Machine-learning estimates, not calculations

- rhombohedral NiS(11-20)/cubic NbN(100) interface: ML-r2SCAN+rVV10 ideal work of separation 1.79 J/m^2
- hexagonal Zr5Ge3(0001)/SnSe(100) (Pnma) interface: ML-r2SCAN+rVV10 (remark: this method failed a lab check: work of separation) ideal work of separation 2.16 J/m^2
- hexagonal SrAg5(0001)/cubic AgBr(110) interface: ML-r2SCAN+rVV10 (remark: this method failed a lab check: work of separation) ideal work of separation 1.37 J/m^2
- fcc Pd(100)/tetragonal ZrO2(001) interface: ML-r2SCAN+rVV10 (remark: this method failed a lab check: work of separation) ideal work of separation 1.34 J/m^2